According to ML-r2SCAN with hybrid band edges, Ga2AsP covered by a-Zr0.9Si0.1O2 (remark: a learned potential made the glass; this method failed a lab check) has an electron barrier of 1.24 eV. At the ML-r2SCAN+rVV10 level, a dilute H substitutional in C (P63/mmc, hexagonal) shows a heat of solution from its element of 3.23 eV. At the ML model of a dielectric-dependent hybrid + SOC level, the β-(In0.25Ga0.75)2O3–β-Al0.5In0.5GaO3 heterointerface on β-Al1.5In0.25Ga0.25O3(001) (remark: this method failed a lab check) shows an electron barrier from the first layer into the second of 0.31 eV. At the ML-r²SCAN level, MnCaGe(100) surface (P4/nmm, tetragonal) (from the bulk band edges) shows an ionization potential of 3.42 eV.